These calculated values have been blurred a little, so none is exact

We ran approximate HSE06 on the F_O-V_O complex in monoclinic HfO2 (P21/c) and found that its binding energy (positive if they attract) (F_O(0) + v_O(-1) → F_O–v_O(-1)) is 0.91 eV.